Machine-learning estimates, not calculations

{"formula": "pyrochlore Ca2Nb2O7(110) deposited on cubic BaZrO3(110)", "xc": "ML-predicted r2SCAN+rVV10", "work of separation [J/m²]": 1.16}
{"formula": "rock-salt KI(100) deposited on hexagonal AlN(10-10)", "xc": "ML-predicted r2SCAN+rVV10", "work of separation [J/m²]": 0.77}
{"formula": "P63/mmc Os(0001) on Fm-3m GeTe(110)", "xc": "ML-predicted r2SCAN+rVV10", "remark": "this method failed a lab check: work of separation", "work of separation [J/m²]": 2.35}
{"formula": "Au(111)/Nb2C(01−12)", "xc": "ML-predicted r2SCAN+rVV10", "remark": "this method has passed no lab check, and failed one on pairs that react", "work of separation [J/m²]": 3.27}
{"formula": "hexagonal Mg(0001) deposited on hexagonal VB2(10-11)", "xc": "ML-predicted r2SCAN+rVV10", "work of separation [J/m²]": 2.27}
{"formula": "I4/mmm WSi2(110) on I4/mmm Dy2O2Te(101)", "xc": "ML-predicted r2SCAN+rVV10", "remark": "this method failed a lab check: work of separation", "work of separation [J/m²]": 1.3}
{"formula": "cubic HoTe(100) deposited on orthorhombic Ca2Sn(100)", "xc": "ML-predicted r2SCAN+rVV10", "remark": "this method failed a lab check: work of separation", "work of separation [J/m²]": 0.83}
{"formula": "Fm-3m Pt(111) on R-3m Ca2AsI(0001)", "xc": "ML-predicted r2SCAN+rVV10", "remark": "this method failed a lab check: work of separation", "work of separation [J/m²]": 0.76}